Estimated by a model fitted to DFT

Q: What does ML-predicted r²SCAN+rVV10 give for a cubic Rb2Se(111)/monoclinic ScAl3N4(010) [wurtzite (11-20)] stack?
A: The interfacial work of separation is 0.55 J/m2.